| Formula | Symmetry | Functional | Remark | Result |
|---|---|---|---|---|
| BaMnAlF7 (barium manganese aluminum fluoride) | C2/c, No. 15 | ML-r2SCAN+U | - | compression modulus 71 GPa |
| DyY2Sc6Tl9Te18 | C2/m, No. 12 | ML-HSE06 | 4f levels left out | predicted E_g 0.9 eV |